{"formula": "Pm-3m Ti3InN(111) on I4/mmm Sr4P2O(001)", "xc": "ML-r²SCAN+rVV10 with HSE06 band edges", "remark": "this method failed a lab check", "electron barrier [eV]": 0.1}
{"formula": "orthorhombic CsCuO (110) with a cubic TaN (100) overlayer", "xc": "ML-r²SCAN+rVV10 with HSE06 band edges", "remark": "this method failed a lab check", "electron barrier [eV]": 1.4}
{"formula": "P63/mmc Nd(0001) on I-42d ZnGeAs2(110)", "xc": "ML-r²SCAN+rVV10 with HSE06 band edges", "remark": "this method failed a lab check; 4f levels left out", "electron barrier [eV]": 0.5}
{"formula": "cubic BP (111)B with a tetragonal TiAl (101) overlayer", "xc": "ML-r²SCAN+rVV10 with HSE06 band edges", "remark": "this method failed a lab check", "electron barrier [eV]": 0.9}
{"formula": "orthorhombic Sc2Se3 (111) with a tetragonal MoSi2 (101) overlayer", "xc": "ML-r²SCAN+rVV10 with HSE06 band edges", "remark": "this method failed a lab check", "electron barrier [eV]": 0.2}
{"formula": "Fm-3m Ag(100) on F-43m TbNiAs(110)", "xc": "ML-r²SCAN+rVV10 with HSE06 band edges", "remark": "this method failed a lab check; 4f levels left out", "electron barrier [eV]": 0.4}
{"formula": "hexagonal LaSeF (10-10) with a FeB-type ZrGe (110) overlayer", "xc": "ML-r²SCAN+rVV10 with HSE06 band edges", "remark": "this method failed a lab check", "electron barrier [eV]": 0.3}
{"formula": "cubic CrN (100) with an orthorhombic Y4C5 (010) overlayer", "xc": "ML-r²SCAN+rVV10 with HSE06 band edges", "remark": "this method failed a lab check", "electron barrier [eV]": 0.4}
{"formula": "P4/mmm TiAlN2(110) [rock salt (100)] on Cmc21 Gd3GaO6(110)", "xc": "ML-r²SCAN+rVV10 with HSE06 band edges", "remark": "this method failed a lab check; 4f levels left out", "electron barrier [eV]": 1.0}
{"formula": "P-3m1 Ta2C(10-10) on P63/mmc MoSe2(0001)", "xc": "ML-r²SCAN+rVV10 with HSE06 band edges", "remark": "this method failed a lab check", "electron barrier [eV]": 0.6}
{"formula": "P63/mmc Co(0001) on Fm-3m GeTe(100)", "xc": "ML-r²SCAN+rVV10 with HSE06 band edges", "remark": "this method failed a lab check", "electron barrier [eV]": 0.2}
{"formula": "cubic Na2Se (110) with a 3C-Ag (111) overlayer, coincidence cell 2", "xc": "ML-r²SCAN+rVV10 with HSE06 band edges", "remark": "this method failed a lab check", "electron barrier [eV]": 0.8}
{"formula": "trigonal SrMg2N2 (10-11) with a tetragonal NbP (001) overlayer", "xc": "ML-r²SCAN+rVV10 with HSE06 band edges", "remark": "this method failed a lab check", "electron barrier [eV]": 0.8}
{"formula": "monoclinic V2O5 (001) with a rhombohedral Y2C (10-14) overlayer", "xc": "ML-r²SCAN+rVV10 with HSE06 band edges", "remark": "this method failed a lab check", "electron barrier [eV]": 0.3}
{"formula": "LiSi (112) (Immm) with an orthorhombic Ag3Sn (001) overlayer", "xc": "ML-r²SCAN+rVV10 with HSE06 band edges", "remark": "this method failed a lab check", "electron barrier [eV]": 0.6}
{"formula": "cubic MgSe2 (100) with a face-centered cubic Au (110) overlayer", "xc": "ML-r²SCAN+rVV10 with HSE06 band edges", "remark": "this method failed a lab check", "electron barrier [eV]": 1.5}
{"formula": "rhombohedral CuAlO2 (01-12) with a rhombohedral Sb (0001) overlayer", "xc": "ML-r²SCAN+rVV10 with HSE06 band edges", "remark": "this method failed a lab check", "electron barrier [eV]": 1.8}
{"formula": "AlGaP2 (112) (P-4m2) [zincblende (110)] with a monoclinic TaSe3 (10-1) overlayer", "xc": "ML-r²SCAN+rVV10 with HSE06 band edges", "remark": "this method failed a lab check", "electron barrier [eV]": 1.2}
{"formula": "cubic LiCl (100) with a CdI2-type PdTe2 (0001) overlayer", "xc": "ML-r²SCAN+rVV10 with HSE06 band edges", "remark": "this method failed a lab check", "electron barrier [eV]": 4.5}
{"formula": "tetragonal CuAlS2 (110) with a tetragonal Y2BiO2 (001) overlayer", "xc": "ML-r²SCAN+rVV10 with HSE06 band edges", "remark": "this method failed a lab check", "electron barrier [eV]": 1.2}
{"formula": "P-3m1 HfTe2(0001) on R-3m Ba3V2O8(0001)", "xc": "ML-r²SCAN+rVV10 with HSE06 band edges", "remark": "this method failed a lab check", "electron barrier [eV]": 4.2}
{"formula": "P63/mmc Dy(0001) on Ibam Ba2ZnAs2(010), fit 2", "xc": "ML-r²SCAN+rVV10 with HSE06 band edges", "remark": "this method failed a lab check; 4f levels left out", "electron barrier [eV]": 0.1}
{"formula": "I4/mmm NbPd3(001) on Fm-3m MgS(100)", "xc": "ML-r²SCAN+rVV10 with HSE06 band edges", "remark": "this method failed a lab check", "electron barrier [eV]": 0.7}
{"formula": "trigonal SrGeTeO6 (11-22) with a monoclinic TaAs2 (100) overlayer", "xc": "ML-r²SCAN+rVV10 with HSE06 band edges", "remark": "this method failed a lab check", "electron barrier [eV]": 1.1}
{"formula": "cubic BAs (110) with a pyrite-type PdAs2 (111) overlayer", "xc": "ML-r²SCAN+rVV10 with HSE06 band edges", "remark": "this method failed a lab check", "electron barrier [eV]": 1.5}
{"formula": "Fm-3m NbN(100) on C2 BaTi2O5(001)", "xc": "ML-r²SCAN+rVV10 with HSE06 band edges", "remark": "this method failed a lab check", "electron barrier [eV]": 0.4}
{"formula": "cubic MgAl2O4 (100) with an orthorhombic VB (111) overlayer", "xc": "ML-r²SCAN+rVV10 with HSE06 band edges", "remark": "this method failed a lab check", "electron barrier [eV]": 2.8}
{"formula": "cubic CdF2 (111) with an orthorhombic Ru4Si3 (010) overlayer", "xc": "ML-r²SCAN+rVV10 with HSE06 band edges", "remark": "this method failed a lab check", "electron barrier [eV]": 0.4}
{"formula": "tetragonal La2O2Te (103) with a tetragonal Ir3Si (001) overlayer", "xc": "ML-r²SCAN+rVV10 with HSE06 band edges", "remark": "this method failed a lab check", "electron barrier [eV]": 1.6}
{"formula": "P4/mmm FePt(001) on F-43m GaP(100)", "xc": "ML-r²SCAN+rVV10 with HSE06 band edges", "remark": "this method failed a lab check", "electron barrier [eV]": 1.6}
{"formula": "distorted antiperovskite Ca3AsN (100) with a 3C-Ag (111) overlayer", "xc": "ML-r²SCAN+rVV10 with HSE06 band edges", "remark": "this method failed a lab check", "electron barrier [eV]": 1.5}
{"formula": "tetragonal BaMoO4 (101) with a cubic LaB6 (111) overlayer, coincidence cell 3", "xc": "ML-r²SCAN+rVV10 with HSE06 band edges", "remark": "this method failed a lab check", "electron barrier [eV]": 0.9}